Estimates, from a fitted model

For each compound: ML-estimated band gap [eV]; ML-estimated elastic modulus [GPa]
Li6ScGaSe3S12: 2.23, 44.8
BeH$_8$SeO$_8$: 5.89, 30.0
Zn$_3$Er$_2$(PS$_4$)$_4$: 2.88, 47.5
Eu$_6$Se$_{49}$N$_8$: 1.50, 27.4
Tl4GeTe3: 0.35, 34.4
Sn$_{0.02}$Te$_{0.98}$Ba$_{0.98}$Se$_{0.02}$: 2.99, 45.2
In$_{0.85}$Ga$_{0.15}$P: 1.56, 90
DyKO2 (R-3m): 5.77, 136
CsYCdS$_3$ (Cmcm): 3.25, 44.7
K$_3$Ga$_3$Ge$_{2.45}$Si$_{4.55}$Se$_{20}$: 2.52, 36.8
Na$_2$Sn$_2$Zn$_3$S$_8$: 2.76, 38.4
Ca3TeO6: 4.21, 169
CsInSi$_{1.92}$Ge$_{0.08}$S$_6$: 3.16, 34.7
Fe$_3$SnSb$_2$Se$_8$: 0.62, 47.6
Al$_5$SiAsC$_4$: 2.17, 242
K$_2$ZnGeSe$_4$: 2.48, 31.9